Output of a DFT surrogate for known or invented materials (not calculations):

1. Ag3AsS4(010)/BaNaP(0001) (P63/mmc) interface: ML-r2SCAN+rVV10 (remark: this method failed a lab check) interfacial work of separation 0.98 J m-2
2. Al(100)/SrTiO3(110) interface: ML-r2SCAN+rVV10 (remark: this method failed a lab check) interfacial work of separation 1.36 J m-2